Learned estimates of DFT results for materials that may not exist:

| Compound | Space group | Method | Hole effective mass mp* [m_0] |
|---|---|---|---|
| calcium tartrate | #15 | ML-r²SCAN+rVV10 | 5.1 |